Estimated by a model fitted to DFT

Q: What does estimated r2SCAN+rVV10 give for AuSn4 (001) grown on AuZn (100)?
A: The W_sep is 1.45 J m-2.

Task: estimate the estimated r2SCAN+rVV10 result for ZnCO3 (10-14) grown on CuBS2 (110).
Answer: W_sep 0.56 J m-2

Q: What does estimated r2SCAN+rVV10 give for Ti3AlC (110) grown on RbHoS2 (10-14) (remark: this method failed a lab check: work of separation)?
A: The W_sep is 1.88 J m-2.

Q: What does estimated r2SCAN+rVV10 give for FePd (101) grown on Cu2CdSnTe4 (103) (remark: this method failed a lab check: work of separation)?
A: The W_sep is 1.78 J m-2.

Q: What does estimated r2SCAN+rVV10 give for PtSi (100) grown on WSi2 (001)?
A: The W_sep is 3.44 J m-2.

Q: What does estimated r2SCAN+rVV10 give for LaPb3 (111) grown on LaOF (101) (remark: this method failed a lab check: work of separation)?
A: The W_sep is 0.76 J m-2.

Task: estimate the estimated r2SCAN+rVV10 result for LaZn5 (11-21) grown on Ag2SiO3 (010) (remark: this method failed a lab check: work of separation).
Answer: W_sep 2.59 J m-2

Q: What does estimated r2SCAN+rVV10 give for Fm-3m NdSe(100) on Im-3m Li(111)?
A: The W_sep is 0.93 J m-2.

Task: estimate the estimated r2SCAN+rVV10 result for Fd-3m YNi2(110) on Pm-3m Ni3Si(110).
Answer: W_sep 5.01 J m-2

Q: What does estimated r2SCAN+rVV10 give for Fm-3m Ac(111) on Pm-3m ErMg(111)?
A: The W_sep is 1.77 J m-2.

Task: estimate the estimated r2SCAN+rVV10 result for the interface between Hf (0001) and PbWO4 (101) (remark: this method failed a lab check: a work of adhesion's change between two substrates).
Answer: W_sep 1.74 J m-2

Task: estimate the estimated r2SCAN+rVV10 result for Ca3WO6 (001) grown on tetragonal PbTiO3 (100).
Answer: W_sep 2.94 J m-2

Q: What does estimated r2SCAN+rVV10 give for P4/mmm TiAl(001) on Pmn21 Te2SO7(010) (remark: this method failed a lab check: work of separation)?
A: The W_sep is 1.3 J m-2.

Task: estimate the estimated r2SCAN+rVV10 result for Ir (111) grown on Na (111).
Answer: W_sep 1.97 J m-2

Task: estimate the estimated r2SCAN+rVV10 result for P42/n Nb3Si(100) on P3221 SiO2(10-10) (remark: this method failed a lab check: work of separation).
Answer: W_sep 2.97 J m-2

Q: What does estimated r2SCAN+rVV10 give for Hf (0001) grown on hexagonal MoTe2 (0001) (remark: this method failed a lab check: work of separation)?
A: The W_sep is 1.62 J m-2.

Task: estimate the estimated r2SCAN+rVV10 result for Ti (0001) grown on HfSi2 (010).
Answer: W_sep 5.28 J m-2

Task: estimate the estimated r2SCAN+rVV10 result for TiSb2 (110) grown on Er2O2Se (0001) (remark: this method failed a lab check: work of separation).
Answer: W_sep 0.96 J m-2

Q: What does estimated r2SCAN+rVV10 give for Hf2Ge (211) grown on HfRu (110)?
A: The W_sep is 3.96 J m-2.

Task: estimate the estimated r2SCAN+rVV10 result for the interface between Al (111) and Sr-ended SrZrO3 (010) (remark: this method failed a lab check: a work of adhesion's change between two substrates).
Answer: W_sep 1.11 J m-2

Q: What does estimated r2SCAN+rVV10 give for AlP (111)A grown on KNbO3 (100)?
A: The W_sep is 0.57 J m-2.

Task: estimate the estimated r2SCAN+rVV10 result for AlB2 (0001) grown on Ir2Si (001).
Answer: W_sep 4.59 J m-2

Q: What does estimated r2SCAN+rVV10 give for MnSb (10-10) grown on Lu2Ti2O7 (110) (remark: this method failed a lab check: work of separation)?
A: The W_sep is 0.61 J m-2.

Q: What does estimated r2SCAN+rVV10 give for I4/mcm Fe2B(211) on P21/m TaS3(10-2)?
A: The W_sep is 1.55 J m-2.

Q: What does estimated r2SCAN+rVV10 give for Mo5Si3 (100) grown on AgSbF6 (100) (remark: this method failed a lab check: work of separation)?
A: The W_sep is 2.32 J m-2.

Q: What does estimated r2SCAN+rVV10 give for Mo3Si (100) grown on Pt2Si3 (0001)?
A: The W_sep is 3.95 J m-2.

Q: What does estimated r2SCAN+rVV10 give for Cr3C2 (001) grown on Ta (110)?
A: The W_sep is 5.69 J m-2.

Task: estimate the estimated r2SCAN+rVV10 result for YPt3 (111) grown on RbI (110) (remark: this method failed a lab check: work of separation).
Answer: W_sep 0.62 J m-2